Estimated by a model fitted to DFT

{"formula": "cubic TeZn", "sg": "F-43m, no. 216", "case": "V_{Te}-mediated C_{Te} diffusion, zinc-blende, net charge 0", "xc": "ML-estimated r2SCAN", "migration barrier [eV]": 1.9}
{"formula": "β-Ga2O3", "sg": "C2/m", "case": "Li on Ga's site next to interstitial C", "xc": "ML-estimated HSE06", "Eb for neutral pair from neutral constituents (isolated defects minus complex) [eV]": 5.69}